Estimated by a model fitted to DFT

2H-MoS$_2$, (Mg$_{\mathrm{Mo}}$ + O$_{\mathrm{S}}$) complex by ML-predicted HSE06 (remark: shallow levels aren't counted) => (0/−) charge transition level above the VBM 0.36 eV
monoclinic HfO2 (P21/c), N on O's site next to interstitial N by ML-estimated HSE06 => pair binding energy (> 0 is attractive) for Fermi energy at mid-gap 0.93 eV
cubic BAs (F$\bar{4}$3m), (In$_{\mathrm{B}}$ + S$_{\mathrm{As}}$) complex by ML-HSE06 (remark: shallow levels aren't counted) => (+/−) charge transition level above the VBM 1.61 eV
monoclinic ZrO$_2$ (P2$_1$/c), (C$_{\mathrm{Zr}}$ + K$_{\mathrm{i}}$) complex by surrogate HSE06 => pair binding energy (> 0 is attractive) for Fermi energy at mid-gap 1.14 eV
monoclinic indium gallium zinc oxide InGaZnO$_4$ (P2/m), (H$_{\mathrm{i}}$ + K$_{\mathrm{i}}$) complex, alloy in an ordered configuration by ML-HSE06 => pair binding energy (> 0 is attractive) for (H$_{\mathrm{i}}$-K$_{\mathrm{i}}$)$^{2+}$ formed from H$_{\mathrm{i}}^{+}$ + K$_{\mathrm{i}}^{+}$ -0.15 eV
tetragonal SrTiO3 (I4/mcm), P on Ti's site next to interstitial Fe by ML-HSE06 => pair binding energy (> 0 is attractive) for (P$_{\mathrm{Ti}}$-Fe$_{\mathrm{i}}$)$^{+}$ formed from P$_{\mathrm{Ti}}^{+}$ + Fe$_{\mathrm{i}}^{0}$ 0.38 eV
rhombohedral LaAlO$_3$, (Si$_{\mathrm{O}}$ + Zn$_{\mathrm{Al}}$) complex by estimated HSE06 (remark: shallow levels aren't counted) => (+/−) charge transition level above the VBM 2.85 eV
alpha-Al2O3 (R-3c), In on Al's site next to Mg on Al's site by estimated HSE06 => pair binding energy (> 0 is attractive) for (In$_{\mathrm{Al}}$-Mg$_{\mathrm{Al}}$)$^{3-}$ formed from In$_{\mathrm{Al}}^{2-}$ + Mg$_{\mathrm{Al}}^{-}$ -0.68 eV
alpha-quartz SiO2 (P3221), Mg on Si's site next to Sr on Si's site by ML-predicted HSE06 (remark: shallow levels aren't counted) => (0/−) charge transition level above the VBM 3.05 eV
Ge-I, (Al$_{\mathrm{Ge}}$ + In$_{\mathrm{Ge}}$) complex by ML-estimated HSE06 => pair binding energy (> 0 is attractive) for neutral defects -0.12 eV
diamond (C), (Sn$_{\mathrm{C}}$ + Li$_{\mathrm{i}}$) complex by surrogate HSE06 => pair binding energy (> 0 is attractive) for (Sn$_{\mathrm{C}}$-Li$_{\mathrm{i}}$)$^{-}$ formed from Sn$_{\mathrm{C}}^{0}$ + Li$_{\mathrm{i}}^{-}$ 2.39 eV
zincblende GaAs (F$\bar{4}$3m), (Hf$_{\mathrm{Ga}}$ + Na$_{\mathrm{Ga}}$) complex by ML-predicted HSE06 => pair binding energy (> 0 is attractive) for (Hf$_{\mathrm{Ga}}$-Na$_{\mathrm{Ga}}$)$^{0}$ formed from Hf$_{\mathrm{Ga}}^{+}$ + Na$_{\mathrm{Ga}}^{-}$ 0.42 eV
2H-WS$_2$ (P6$_3$/mmc), (P$_{\mathrm{S}}$ + Ti$_{\mathrm{W}}$) complex by ML-predicted HSE06 => pair binding energy (> 0 is attractive) for Fermi energy at mid-gap -0.58 eV
β-Ga$_2$O$_3$, (Mo$_{\mathrm{Ga}}$ + H$_{\mathrm{i}}$) complex by estimated HSE06 => pair binding energy (> 0 is attractive) for (Mo$_{\mathrm{Ga}}$-H$_{\mathrm{i}}$)$^{3+}$ formed from Mo$_{\mathrm{Ga}}^{2+}$ + H$_{\mathrm{i}}^{+}$ -0.72 eV
4H-SiC (P63mc), Bi on Si's site next to F on C's site by ML-predicted HSE06 (remark: shallow levels aren't counted) => (0/−) charge transition level above the VBM 2.85 eV
zincblende InP (F$\bar{4}$3m), (Mg$_{\mathrm{In}}$ + N$_{\mathrm{i}}$) complex by ML-estimated HSE06 => pair binding energy (> 0 is attractive) for (Mg$_{\mathrm{In}}$-N$_{\mathrm{i}}$)$^{-}$ formed from Mg$_{\mathrm{In}}^{-}$ + N$_{\mathrm{i}}^{0}$ 0.4 eV
ZrSiO4 (I41/amd), Y on Zr's site next to Zn on Zr's site by ML-HSE06 => pair binding energy (> 0 is attractive) for neutral defects 0.71 eV
α-quartz GeO$_2$, (C$_{\mathrm{Ge}}$ + Ta$_{\mathrm{Ge}}$) complex by surrogate HSE06 (remark: shallow levels aren't counted) => (0/−) charge transition level above the VBM 5.24 eV
HfZrO4 (Pc), Ga on Hf's site next to Re on Zr's site, an ordered alloy by estimated HSE06 => pair binding energy (> 0 is attractive) for (Ga$_{\mathrm{Hf}}$-Re$_{\mathrm{Zr}}$)$^{-}$ formed from Ga$_{\mathrm{Hf}}^{-}$ + Re$_{\mathrm{Zr}}^{0}$ 0.12 eV
zincblende GaP, (Se$_{\mathrm{P}}$ + Zn$_{\mathrm{Ga}}$) complex by ML-predicted HSE06 => pair binding energy (> 0 is attractive) for neutral defects 2.82 eV
CaF2 (Fm-3m), Cd on Ca's site next to Si on F's site by surrogate HSE06 => pair binding energy (> 0 is attractive) for (Cd$_{\mathrm{Ca}}$-Si$_{\mathrm{F}}$)$^{+}$ formed from Cd$_{\mathrm{Ca}}^{0}$ + Si$_{\mathrm{F}}^{+}$ 1.57 eV
zincblende CdTe, (Nb$_{\mathrm{Cd}}$ + Zn$_{\mathrm{Cd}}$) complex by surrogate HSE06 => pair binding energy (> 0 is attractive) for (Nb$_{\mathrm{Cd}}$-Zn$_{\mathrm{Cd}}$)$^{+}$ formed from Nb$_{\mathrm{Cd}}^{+}$ + Zn$_{\mathrm{Cd}}^{0}$ 0.06 eV
cubic magnesium oxide MgO (Fm$\bar{3}$m), (Ba$_{\mathrm{Mg}}$ + Na$_{\mathrm{i}}$) complex by ML-predicted HSE06 => pair binding energy (> 0 is attractive) for Fermi energy at the valence band edge -0.38 eV
cubic yttrium oxide Y$_2$O$_3$ (Ia$\bar{3}$), interstitial S (S$_{\mathrm{i}}$) diffusion, bixbyite, 2+ charge state by surrogate r²SCAN => migration barrier 1.61 eV